Estimates, from a fitted model

The ML-estimated band gap of WZnSr<sub>2</sub>S<sub>6</sub> takes the value 1.1 electron volts.
Using K<sub>0.5</sub>Cs<sub>0.5</sub>Cl? Its ML-estimated band gap is 8.35 eV.